Estimated by a model fitted to DFT

| crystal | system | functional | result |
|---|---|---|---|
| zincblende boron nitride | diffusion of interstitial Cu, q = +2 | estimated r²SCAN | migration barrier 1 eV |
| antiferrodistortive STO | Cu replacing Sr adjacent to Na replacing Ti | ML-estimated HSE06 | binding energy (positive if they attract) (Cu_Sr(0) + Na_Ti(-3) → Cu_Sr–Na_Ti(-3)) 0.44 eV |